crystal; method; remark; electron barrier [eV]
amorphous Ga0.9Nb0.1O1.6/4H-SiC interface; ML-r²SCAN with hybrid band edges; "a learned potential made the glass; this method failed a lab check"; -0.7
amorphous YO0.91N0.39/4H-SiC interface; ML-r²SCAN with hybrid band edges; "a learned potential made the glass; this method failed a lab check"; -0.4
amorphous Sc0.7Lu0.3O0.91N0.39/4H-SiC interface; ML-r²SCAN with hybrid band edges; "a learned potential made the glass; this method failed a lab check"; 0.0
amorphous Ti0.9Si0.1O2 on 4H-SiC; ML-r²SCAN with hybrid band edges; "a learned potential made the glass; this method failed a lab check"; -0.2
amorphous Al0.9In0.1O1.29P0.14/GaN interface; ML-r²SCAN with hybrid band edges; "a learned potential made the glass; this method failed a lab check"; 1.7
amorphous Lu0.6Ge0.4O0.79N0.34/1L WSe2 interface; ML-r²SCAN with hybrid band edges; "a learned potential made the glass; this method failed a lab check"; 1.4
amorphous Si0.6B0.4O1.8/4H-SiC interface; ML-r²SCAN with hybrid band edges; "a learned potential made the glass; this method failed a lab check"; 3.5
amorphous V0.9Er0.1O2.4/GaN interface; ML-r²SCAN with hybrid band edges; "a learned potential made the glass; this method failed a lab check; 4f levels left out"; 0.7
amorphous Sc2Ti2O7/GaN interface; ML-r²SCAN with hybrid band edges; "a learned potential made the glass; this method failed a lab check"; 1.0
amorphous Ti0.6Ca0.4O1.6/SiGe interface; ML-r²SCAN with hybrid band edges; "a learned potential made the glass; this method failed a lab check"; 1.2
amorphous Ti0.8Zr0.2O2/GaN interface; ML-r²SCAN with hybrid band edges; "a learned potential made the glass; this method failed a lab check"; 0.7
amorphous Hf0.6Sm0.4O1.8/4H-SiC interface; ML-r²SCAN with hybrid band edges; "a learned potential made the glass; this method failed a lab check; 4f levels left out"; 0.5
amorphous CaO/SiGe interface; ML-r²SCAN with hybrid band edges; "a learned potential made the glass; this method failed a lab check"; 1.4
amorphous Ta0.7La0.3O2.2 on monolayer MoS2; ML-r²SCAN with hybrid band edges; "a learned potential made the glass; this method failed a lab check"; 2.0
amorphous TaYO4/SiGe interface; ML-r²SCAN with hybrid band edges; "a learned potential made the glass; this method failed a lab check"; 1.6
amorphous Al0.9Ta0.1O1.6/GaAs interface; ML-r²SCAN with hybrid band edges; "a learned potential made the glass; this method failed a lab check"; 2.3